Surrogate-model predictions

- silicon, Sc_Si-Ni_i complex: surrogate HSE06 (remark: shallow levels aren't counted) thermodynamic charge transition level (+1/0) from the valence band 0.29 eV
- 4H-SiC (space group P63mc), Sc_Si-N_i pair: surrogate HSE06 (remark: shallow levels aren't counted) +2/+1 ionization level above the VBM 0.12 eV
- HfZrO4 (space group Pc), one Zn atom in place of a host Hf atom and Sc occupying one Hf site side by side, an ordered alloy: surrogate HSE06 (remark: shallow levels aren't counted) transition level above valence band (0/-1) 0.99 eV
- bulk 2H-WSe2, Li at a W site beside Cu in place of one W atom: ML-estimated HSE06 (remark: shallow levels aren't counted) -2/-3 thermodynamic level (from VBM) 1.2 eV